Machine-learning estimates (not calculations).

Calculations on TaMoN on AlN(10-10) with ML-r2SCAN with HSE06 band edges (remark: this method failed a lab check) yield a Schottky barrier to the conduction band of 2.7 eV.